At the ML-r2SCAN meta-GGA level, a Na/AlP(001) Schottky contact shows an interfacial energy per unit area (γ_int) of 0.04 J m-2. According to ML-r2SCAN+rVV10 with HSE06 band edges, the Pt(111)/scheelite-structured PbWO4(001) interface has a Schottky barrier to the conduction band of 2.17 eV.